crystal & space group & theory & widest phonon gap [cm-1] \\
\hline
lanthanum fluoride sulfide (LaSF) & No. 194 & ML-r²SCAN & 11 \\
Mn(SeO3)2 & Pa-3 & ML-r²SCAN & 135 \\